Surrogate-model predictions

Compound, Space group, Case, Functional, E_bind (> 0 is attractive) for (Mo_Hf–Hf_i)[2-] formed from Mo_Hf[-] + Hf_i[-] [eV]
monoclinic hafnia, P2_1/c, Mo-Hf pair (Mo_Hf–Hf_i), surrogate DFT-HSE06, 2.24